AgCr5S8 (Imm2), Ag vacancy defect | ML-DFT-HSE06 (remark: further charges may be stable) | E(0/-) - E_VBM 0.10 eV
KCdGaP2 (P2/m), (11-1) surface | ML-DFT-r2SCAN | E_vac − E_VBM 3.78 eV